Machine-learning estimates, not calculations

formula, symmetry, system, method, migration barrier [eV]
zinc blende ZnS, No. 216, "migration of the F interstitial, -1 charge state", surrogate DFT-r2SCAN, 1.3
cuprite cuprous oxide, No. 224, "migration of the Br interstitial, -1 charge state", ML-predicted DFT-HSE06, 0.28
ordered zinc blende In0.5Ga0.5As, No. 115, "migration of the H interstitial, -1 charge state", estimated DFT-HSE06, 0.8
rhombohedral lanthanum aluminate, No. 167, "migration of the Ni interstitial, neutral", ML-estimated DFT-r2SCAN, 1.27
Y3Al5O12, Ia-3d, "As migration by the interstitial mechanism, garnet, charge +3", ML-DFT-r2SCAN, 1.26
zinc blende ZnSe, No. 216, "migration of the S interstitial, neutral", ML-predicted DFT-r2SCAN, 0.68
zinc blende aluminum arsenide, No. 216, "migration of the Ga interstitial, +1 charge state", ML-DFT-HSE06, 1.26
SiC, P63mc, "O migration by the vacancy mechanism, 4H, on Si's site, paired with a vacancy of Si, charge -2", estimated DFT-r2SCAN, 6.42